Machine-learning estimates for known or invented materials (not simulated directly):

Task: estimate the ML-r2SCAN+rVV10 result for Sr₂SiS₄ (space group No. 62).
Answer: energy offset of the second conduction band from the first 0.05 eV

Q: What does ML-r2SCAN+rVV10 give for Sr₄N₂IBr (space group No. 166)?
A: The energy offset of the second conduction band from the first is 0.35 eV.

Task: estimate the ML-r2SCAN result for GeSeS (space group Fdd2).
Answer: energy offset of the second conduction band from the first 0.00 eV

Task: estimate the ML-r2SCAN+rVV10 result for C₁₄H₁₆N₁₀Se₈S₂ (space group No. 2).
Answer: energy offset of the second conduction band from the first 0.16 eV

Q: What does ML-r2SCAN give for GaTa2F11 (space group Ibam)?
A: The energy offset of the second conduction band from the first is 0.00 eV.

Q: What does ML-r2SCAN give for SrPrAlO₄ (space group No. 107)?
A: The energy offset of the second conduction band from the first is 2.01 eV.

Q: What does ML-r2SCAN+rVV10 give for BaAgTeF (space group No. 166)?
A: The energy offset of the second conduction band from the first is 0.67 eV.

Q: What does ML-r2SCAN give for SrZnB₂O₅ (space group No. 5)?
A: The energy offset of the second conduction band from the first is 2.31 eV.

Q: What does ML-r2SCAN+rVV10 give for Sr₃Bi₂Te₂S₄ (space group No. 166)?
A: The energy offset of the second conduction band from the first is 0.38 eV.

Q: What does ML-r2SCAN give for NiGa₂VO₆ (space group No. 15)?
A: The energy offset of the second conduction band from the first is 0.04 eV.

Task: estimate the ML-r2SCAN+rVV10 result for C18H22I4Pa6O4Pt (space group P-1).
Answer: energy offset of the second conduction band from the first 0.04 eV

Q: What does ML-r2SCAN give for LiTaWO₆ (space group No. 6)?
A: The energy offset of the second conduction band from the first is 0.10 eV.

Task: estimate the ML-r2SCAN result for SrCa6Sn2F6 (space group Cmcm).
Answer: energy offset of the second conduction band from the first 0.09 eV

Task: estimate the ML-r2SCAN+rVV10 result for Cs₂Sn₂BrCl₅ (space group No. 38).
Answer: energy offset of the second conduction band from the first 0.03 eV

Task: estimate the ML-r2SCAN result for SrUZrO₆ (space group No. 5).
Answer: energy offset of the second conduction band from the first 0.11 eV

Task: estimate the ML-r2SCAN result for In₂BP₃S₁₂ (space group No. 176).
Answer: energy offset of the second conduction band from the first 0.05 eV

Task: estimate the ML-r2SCAN result for Rb₂Np₂NbFeO₁₁ (space group No. 6).
Answer: energy offset of the second conduction band from the first 0.08 eV

Task: estimate the ML-r2SCAN result for CdAg₂SiF₈ (space group No. 10).
Answer: energy offset of the second conduction band from the first 3.09 eV

Task: estimate the ML-r2SCAN+rVV10 result for C₁₄H₁₄GeN₄S₂ (space group No. 14).
Answer: energy offset of the second conduction band from the first 0.00 eV

Q: What does ML-r2SCAN+rVV10 give for K₂Rb₆LiAgSe₆ (space group No. 47)?
A: The energy offset of the second conduction band from the first is 1.09 eV.

Task: estimate the ML-r2SCAN+rVV10 result for C7H8ClTaOZn (space group P212121).
Answer: energy offset of the second conduction band from the first 0.00 eV

Q: What does ML-r2SCAN+rVV10 give for SrCaAg₄As₂O₈ (space group No. 115)?
A: The energy offset of the second conduction band from the first is 1.94 eV.

Q: What does ML-r2SCAN give for silver aluminate (AgAlO₂) (space group No. 166)?
A: The energy offset of the second conduction band from the first is 3.18 eV.

Q: What does ML-r2SCAN give for KRbZr3V2O12 (space group C2)?
A: The energy offset of the second conduction band from the first is 0.07 eV.

Task: estimate the ML-r2SCAN+rVV10 result for C10H6TlNO2 (space group P-1).
Answer: energy offset of the second conduction band from the first 0.08 eV

Q: What does ML-r2SCAN give for C₈H₂₂CeCl₃O₃ (space group No. 2)?
A: The energy offset of the second conduction band from the first is 0.05 eV.

Q: What does ML-r2SCAN give for TlZn₂Ta₃O₁₀ (space group No. 123)?
A: The energy offset of the second conduction band from the first is 0.16 eV.

Task: estimate the ML-r2SCAN result for H₃O(NO₂) (space group No. 108).
Answer: energy offset of the second conduction band from the first 0.11 eV

Task: estimate the ML-r2SCAN+rVV10 result for Cs₂ZnSe₂ (space group No. 72).
Answer: energy offset of the second conduction band from the first 0.60 eV

Q: What does ML-r2SCAN give for Ca₃MgNb₂O₉ (space group No. 144)?
A: The energy offset of the second conduction band from the first is 0.05 eV.

Q: What does ML-r2SCAN+rVV10 give for Ho₁₀H₂₈FN₅O₁₁S (space group No. 5)?
A: The energy offset of the second conduction band from the first is 0.47 eV.

Task: estimate the ML-r2SCAN result for CsTiBO₄ (space group No. 186).
Answer: energy offset of the second conduction band from the first 0.00 eV